| crystal | symmetry | functional | Debye temperature [K] |
|---|---|---|---|
| Sr10Ti3Ni2Sb5 | P63/mmc, hexagonal | ML-r²SCAN | 234 |